# Output of a DFT surrogate for real and hypothetical materials

LuTa2C3(011) slab (Immm) by ML-DFT-r2SCAN → work function 2.58 eV
Rh2SnSb(113) slab (P2_1/m) by ML-DFT-r2SCAN → work function 4.63 eV
GdRu5In4 (Pmmm), (100) surface by ML-DFT-r2SCAN → work function 4.14 eV
Ti7Nb8PbC16(1-20) slab (P-1) by ML-DFT-r2SCAN → work function 3.74 eV
LaPd3Ga2 (Cmmm), (131) surface by ML-DFT-r2SCAN → work function 3.85 eV
GdCo2B6(001) slab (Immm) by ML-DFT-r2SCAN → work function 3.09 eV
CuPt3(211) slab (Pm-3m) by ML-DFT (LDA) → work function 5.56 eV
MgTiRuRh(210) slab (F-43m) by ML-DFT-r2SCAN → work function 3.96 eV
BaIrSi4(011) slab (Pmma) by ML-DFT-r2SCAN → work function 3.22 eV
CaHg4(001) slab (I4/m) by ML-DFT-r2SCAN → work function 3.87 eV
RbZn2Bi2(112) slab (I4/mmm) by ML-r2SCAN+rVV10 → work function 3.65 eV
BaLaGe2(312) slab (Cmcm) by ML-DFT-r2SCAN → work function 2.55 eV